RbAgP2 (P4/mmm, No. 123); ML-r2SCAN meta-GGA; ΘD from the first moment of the phonon DOS 314 K
In2Zn2Al3 (C2/m, No. 12); ML-r2SCAN meta-GGA; total density of states (TDOS) at EF 0.348 per eV per atom